Learned estimates of DFT results for possibly hypothetical materials (not simulated directly)

P-3m1 MgAl2C2(0001) on Pa-3 RuSe2(100) by ML-r2SCAN+rVV10 (remark: this method failed a lab check) => work of separation per unit area 0.97 J/m2